Surrogate-model predictions

Q: What does estimated HSE06 give for the C_N substitutional defect and C occupying one Si site on neighbouring sites in beta-Si3N4?
A: The binding energy of the complex formed via C_N(-1) + C_Si(0) → C_N–C_Si(-1) is 1.34 eV.

Task: estimate the ML-predicted HSE06 result for substitutional As on the Si sublattice next to a missing C atom in 3C-SiC (F-43m).
Answer: charge-neutral pair binding energy 1.71 eV

Task: estimate the estimated HSE06 result for a H atom at an interstitial site beside Mo replacing a Ca atom in CaF2 (Fm-3m).
Answer: energy gain upon Mo_Ca(+2) + H_i(+1) → Mo_Ca–H_i(+3) -0.78 eV

Q: What does estimated HSE06 give for a nearest-neighbor pair of interstitial O and Mg replacing an Al atom in wurtzite AlN?
A: The complex binding energy, Mg_Al(0) + O_i(0) → Mg_Al–O_i(0) is 0.99 eV.

Task: estimate the ML-predicted HSE06 result for B on In's site next to P on In's site in zinc-blende InP.
Answer: stabilization energy of the pair in B_In(0) + P_In(+2) → B_In–P_In(+2) 0.02 eV

Task: estimate the ML-estimated HSE06 result for a nearest-neighbor pair of a Sn vacancy and Hf on the Sn site in rutile SnO2 (P42/mnm).
Answer: fixed-charge binding energy (q = -1) 1.16 eV

Task: estimate the ML-predicted HSE06 result for La on Al's site next to Nb on Al's site in corundum (Al2O3).
Answer: binding energy of the pair in charge state +1 0.31 eV

Task: estimate the estimated HSE06 result for interstitial Be next to interstitial Fe in h-BN.
Answer: defect-pair binding energy for Be_i(0) + Fe_i(0) → Be_i–Fe_i(0) 1.71 eV

Q: What does ML-predicted HSE06 give for a C atom occupying an O site next to Mn on the Sn site in tetragonal SnO?
A: The neutral complex dissociation energy is 0.42 eV.

Task: estimate the ML-estimated HSE06 result for the P_Si-C_i pair in SiGe, ordered as zinc blende (the real alloy is random).
Answer: reaction energy gain for P_Si(+1) + C_i(-1) → P_Si–C_i(0) 0.77 eV

Q: What does ML-HSE06 give for the Si_Ge-Y_Ge pair in rutile GeO2?
A: The pair binding energy (Si_Ge(0) + Y_Ge(+1) → Si_Ge–Y_Ge(+1)) is 0.41 eV.

Q: What does estimated HSE06 give for the Sn_Ga substitutional defect directly beside Li at a site normally held by Ga in wurtzite GaN?
A: The binding energy at E_F = mid-gap is 1.01 eV.

Task: estimate the estimated HSE06 result for interstitial C next to interstitial H in α-quartz SiO2.
Answer: binding energy (positive if they attract) (C_i(+2) + H_i(+1) → C_i–H_i(+3)) -1.65 eV

Task: estimate the ML-predicted HSE06 result for Ca substituting for Y paired with the Ti-on-Y substitution at nearest-neighbour distance in C-type Y2O3.
Answer: E_B (neutral) 3.6 eV

Q: What does surrogate HSE06 give for Be on Ga's site next to interstitial Co in monoclinic Ga2O3?
A: The binding energy for E_F pinned at the host's own trapped hole's level is 0.74 eV.

Task: estimate the ML-predicted HSE06 result for the nearest-neighbour configuration of Hf at a site normally held by Ga and substitutional Ga on the In site in crystalline InGaZnO4, with Ga and Zn ordered in rows.
Answer: charge-conserving binding energy for Ga_In(0) + Hf_Ga(+1) → Ga_In–Hf_Ga(+1) 0.08 eV

Task: estimate the estimated HSE06 result for Sn on Ti's site next to interstitial Li in rutile TiO2.
Answer: binding energy (positive if they attract) (Sn_Ti(0) + Li_i(+1) → Sn_Ti–Li_i(+1)) -0.06 eV

Task: estimate the estimated HSE06 result for a nearest-neighbor pair of Sr replacing a Mo atom and substitutional C on the S sublattice in 2H-MoS2 (P63/mmc).
Answer: neutral binding energy 1.4 eV

Task: estimate the surrogate HSE06 result for Mo substituting for W directly beside substitutional Ti on the W site in 2H-WS2 (P63/mmc).
Answer: binding energy (positive if they attract) (Fermi level at mid-gap) -0.19 eV

Task: estimate the ML-estimated HSE06 result for a single Be atom replacing Si in the first coordination shell of an extra O atom between lattice sites in silicon.
Answer: binding energy of the -2 complex 0.17 eV

Q: What does estimated HSE06 give for substitutional Ca on the La site in the first coordination shell of a single Hf atom replacing La in A-type La2O3?
A: The binding energy (positive if they attract) (Ca_La(0) + Hf_La(+1) → Ca_La–Hf_La(+1)) is 0.34 eV.

Task: estimate the ML-estimated HSE06 result for a vacancy of B next to interstitial Cu in zinc-blende BAs.
Answer: complex binding energy with E_F at the valence band's top 1.24 eV

Q: What does ML-HSE06 give for the nearest-neighbour pair of the Bi_Ge substitutional defect and the Ba-on-Ge substitution in germanium?
A: The binding energy for all-neutral constituents is 0.91 eV.

Q: What does ML-predicted HSE06 give for a nearest-neighbor pair of nitrogen substituting for oxygen and carbon in place of one oxygen atom in rhombohedral LaAlO3?
A: The binding energy associated with C_O(-2) + N_O(-1) → C_O–N_O(-3) is -0.18 eV.

Task: estimate the ML-HSE06 result for interstitial Be next to a Cr_i interstitial in HfO2 (Pca21).
Answer: binding energy (positive if they attract) (Fermi level at mid-gap) -0.17 eV

Q: What does ML-estimated HSE06 give for the 1NN complex of Cl at an interstitial site with Ti occupying one In site in bixbyite In2O3?
A: The pair binding energy (Ti_In(+1) + Cl_i(+1) → Ti_In–Cl_i(+2)) is -0.06 eV.

Task: estimate the ML-estimated HSE06 result for substitutional C on the Si sublattice next to a F interstitial in ZrSiO4 (I41/amd).
Answer: charge-neutral pair binding energy 0.98 eV

Task: estimate the ML-estimated HSE06 result for one O atom in place of a host Zr atom immediately neighbouring a single As atom replacing O in monoclinic ZrO2.
Answer: fixed-charge binding energy (q = -4) 1.48 eV

Task: estimate the surrogate HSE06 result for the V_Mg-F_i complex in MgO (Fm-3m).
Answer: binding energy for all-neutral constituents 2.83 eV

Task: estimate the ML-HSE06 result for one Sc atom in place of a host Hf atom next to the Ge-on-Hf substitution in HfZrO4 (Pc) (an ordered alloy).
Answer: binding energy (positive if they attract) (between neutral defects) 0.32 eV